Machine-learning estimates, not calculations

| crystal | method | remark | work of separation [J/m²] |
|---|---|---|---|
| R-3m KNdS2(10-14)/R3m BaTiO3(11-20) junction | ML-r2SCAN+rVV10 | - | 0.86 |
| Pm-3m ZrIr3(100)/R-3m PtTe(0001) junction | ML-r2SCAN+rVV10 | - | 2.59 |
| Pt3Sn(111)/GeO2(0001) (quartz type) interface | ML-r2SCAN+rVV10 | this method failed a lab check: a work of adhesion's change between two substrates | 0.5 |
| P-3m1 BaMg2As2(0001)/Fm-3m SrCl2(111) junction | ML-r2SCAN+rVV10 | - | 0.28 |
| Fm-3m MgS(100)/I-42m Cu2ZnGeS4(001) junction | ML-r2SCAN+rVV10 | - | 0.82 |
| F-43m NiMnSb(100) on P63/mmc Hf(0001) | ML-r2SCAN+rVV10 | - | 3.78 |
| Pca21 ZrO2(100) on P2/c InTaO4(010) | ML-r2SCAN+rVV10 | - | 2.52 |
| Im-3m Fe(110)/Fm-3m ZrN(100) junction | ML-r2SCAN+rVV10 | - | 2.67 |
| P63/mmc Ti(0001)/I-42d CuGaSe2(103) junction | ML-r2SCAN+rVV10 | this method failed a lab check: work of separation | 2.94 |
| Zn(0001)/TiO2(101) (rutile type) interface | ML-r2SCAN+rVV10 | this method failed a lab check: a work of adhesion's change between two substrates | 0.74 |
| Fm-3m KH(110)/C2/c Nb2O5(001) junction | ML-r2SCAN+rVV10 | - | 0.88 |
| Fd-3m SrPd2(111)/P63/mmc PdTe(0001) junction | ML-r2SCAN+rVV10 | - | 1.84 |